Approximate values from a learned model for materials that may not exist (not calculations).

At the ML-r²SCAN+rVV10 level, amorphous Al74Pb22Ba4 oxide (remark: a learned potential made the glass) shows a material density of 4.7 g/cm^3.
At the ML-r²SCAN+rVV10 level, melt-quenched amorphous Si0.62Hf0.38O2 (remark: a learned potential made the glass) shows a material density of 4.6 g/cm^3.